Pnma SnSe(100) on Pbcn W2C(010)
functional: ML-r2SCAN+rVV10
remark: this method failed a lab check
work of separation W_sep: 2.28 J/m^2